Estimates, from a fitted model

Columns: ML-estimated band gap [eV]; ML-estimated thermal conductivity κ [W/(m K)]; ML-estimated atomic volume [Å³]; ML-estimated bulk modulus B [GPa]
CdPSe2.88Te0.12 2.2 1.06 25 33.2
MgTl2Ag4S6Ge 1.9 0.237 23 37.9
C2/m RbCr(SeO4)2 2.9 2.34 15.0 32.9
Pnma Cs2ZnBi1.8As0.2Se5 1.3 0.347 33 20.7
TmP2YO8 8.2 6.6 11.9 146
Pnma ErEuAgSe3 1.8 0.93 25 52
La1.92Ce0.08VNiO6 0.51 2.15 12.0 153
Ce0.9S2Y0.1 1.8 1.48 23 78
ClPbBrO4 4.1 0.75 17.8 25.1
S0.02Te0.98 0.39 1.59 34 19.4
SmPSe4 1.9 1.38 27 35.0
C2/m Ta2PdO6 1.9 7.1 12.0 194
Cu1.03In0.97ZnSnSe4 1.2 1.33 25 47.5
Cs2LiInI6 2.3 0.355 42 12.4
LiPr5As6H10O22 4.6 1.30 12.3 56
H2ZnBr4 5.7 0.93 25 9.7
Cs0.9Rb0.1NbSe2O7 4.0 1.22 16.9 28.8
TmAlO3 7.9 6.9 10.0 211
La4.5Ce1.5FeGe2S14 1.9 1.08 23 63
Ba4NaTa3O12 4.2 1.78 14.3 125
CsAlSe2O6 5.4 1.70 16.0 34.5
Sr8.007Ge2.043Br0.08Bi7.869Se24 0.72 0.460 28 40.8
P-3m1 InFe4O7 1.9 8.3 11.1 187
R-3m Tl0.85Li0.15SbS2 1.6 0.63 26 22.5
I-43d Ca3.28Nd0.72Bi3 0.31 1.07 32 41.5
Li0.05Na0.95AsSe2 1.7 0.86 26 21.1
Sr6FeN5 0.59 2.45 21 67
Ba2Cd0.8Sr0.2SO6 4.9 1.57 15.0 84
Pr4Zr3O12 4.8 2.26 14.0 160
Ba0.06Sr0.94BPO5 7.7 2.87 11.7 98
Cu3VS3.5Se0.5 1.3 2.95 19.5 50.0
NaSn0.9Si0.1As 0.76 1.53 27 31.8